crystal  symmetry  method  electron band mass [mₑ]
MgTeAs2P2  P21  ML-r2SCAN+rVV10  0.41
CaNiTcO6  P312  ML-r2SCAN+U  3.3
phthalimide potassium salt  P21/c  ML-r2SCAN+rVV10  6.0
LiCuGa2Se4  P21  ML-r2SCAN  0.170